| crystal | space group | system | functional | remark | result |
|---|---|---|---|---|---|
| β-Ga2O3/β-Al1.5Ga0.5O3 on β-Al1.25Ga0.75O3(−201) | - | - | an ML model of a dielectric-dependent hybrid + spin-orbit coupling | this method failed a lab check | hole barrier from the first layer into the second 0.4 eV |
| La4As3Se | Cmmm | - | ML-r²SCAN | - | energy of formation -2.0 eV per atom |
| CaMoN2 | P63/mmc | - | ML-r2SCAN+rVV10 | - | mean lattice thermal conductivity with one isotope of each element at 300 K by the Boltzmann equation in r2SCAN 66 W/(m K) |
| monolayer BiOI on TiSe2 | - | - | ML-r2SCAN+rVV10 | - | unrelaxed work of separation 0.2 J/m² |
| CaLaF5 | C2/c | N_{i}, in the growth that favours it most | ML-r2SCAN with HSE06 band edges | further charges may be stable | formation energy with Fermi level in mid gap 5.4 eV |
| Ga–Ge–As glass (23 at.% Ga, 47 at.% Ge and 30 at.% As) | - | - | ML-r2SCAN+D3 | a learned potential made the glass | formation energy -0.2 eV/atom |
| PtSi64 | R-3m | H_{i} | an ML model of the study of a defect (r2SCAN, against HSE06's band edges) | further charges may be stable | defect's formation energy in mid-gap, under the growth that favours it 1.5 eV |
| MgCd2BeTe4 | I-4 | at 300 K | ML-r2SCAN+rVV10 | - | isotopically pure lattice thermal conductivity 5 W/(m K) |
| Mn3FeAs2P2O16 | Cm | - | ML-r2SCAN+U | without LO-TO splitting | top optical phonon 1061 cm⁻¹ |
| Ti4NiZn3 | P4/mmm | (100) face | ML-r²SCAN | - | surface energy 2.0 J/m² |
| SrNiC3 | C2/m | - | ML-r²SCAN | - | mean electron mass 0.9 electron masses |
| Ca2GeAs2 | Cmc21 | - | ML-r²SCAN | - | static permittivity 19 |